Surrogate-model predictions for possibly hypothetical materials (not first-principles results).

compound	space group	theory	incompressibility K [GPa]
Ti6RhPd	Pm-3	ML-r²SCAN	149
Ti7Ge3N2	I4/mmm	ML-r²SCAN	161